# Output of a DFT surrogate for known or invented materials

ScGa2Ge [P4/mmm, #123], (001) surface plane; ML-r²SCAN; E_vac − EF: 4.3 eV
Ca2SiO4 [P2_1/c, #14], Nd replacing Ca (Nd_Ca); ML-HSE (remark: further charges may be stable; 4f levels left out); (+1/0) charge transition level above the VBM: 5.9 eV